Estimates, from a fitted model

For each compound: ML-estimated band gap [electron volts]; ML-estimated mean atomic volume [Å³]; ML-estimated thermal conductivity κ [W/(cm K)]; ML-estimated melting point [K]; ML-estimated highest Raman-active frequency [cm⁻¹]
lithium lutetium sulfide LiLu$_{7}$S$_{11}$ is 2.74, 22.5, 0.021, 1924, 373
ZnP4 is 1.12, 18.55, 0.048, 1089, 482
Sr$_{2.4}$Ba$_{0.6}$Cl$_{0.92}$O$_{0.06}$Sb is 0.79, 35.2, 0.0062, 1419, 212
La2O5SrZn is 4.75, 14.60, 0.019, 1993, 632
Ca$_{0.97}$Cd$_{0.03}$HBr is 4.99, 20.0, 0.024, 1029, 881
zinc mercury selenide Zn$_{0.95}$Hg$_{0.05}$Se is 2.28, 22.9, 0.049, 1635, 223
Mg0.08Cd0.92O is 2.69, 13.44, 0.052, 1579, 472
yttrium europium oxide YEuO$_{3}$ is 3.92, 14.49, 0.045, 2487, 588
Ag$_{3}$SeBr is 0.83, 22.9, 0.0031, 898, 197
InRbS$_{1.5}$Se$_{0.5}$ is 2.96, 30.3, 0.012, 1140, 341
Cs$_{4}$K$_{3}$Si$_{3}$Ag$_{9}$S$_{14}$ is 2.70, 25.5, 0.0030, 1044, 542
Mg$_{3}$Se$_{6}$O$_{11}$ is 4.24, 14.19, 0.026, 944, 819
K3Zn(BO2)5 is 4.22, 13.19, 0.024, 1048, 1435
B$_{2}$SBr$_{2}$O$_{11}$ is 4.83, 13.33, 0.026, 559, 1276
Sr$_{2}$As$_{2}$Se$_{5}$ (P2$_{1}$, #4) is 1.52, 27.2, 0.0075, 977, 256
CsTbZn$_{0.7}$Hg$_{0.3}$S$_{3}$ is 3.07, 27.0, 0.0077, 1453, 346